Surrogate-model predictions for real and hypothetical materials (not calculations).

Calculations on Ag<sub>4</sub>TeSe<sub>5</sub> (I4/m) with ML-DFT (r2SCAN) yield a ħω_p,min of 3.42 eV.

Calculations on HfNiV (P6<sub>3</sub>mc) with ML-DFT (r2SCAN) yield a ħω_p,min of 1.80 eV.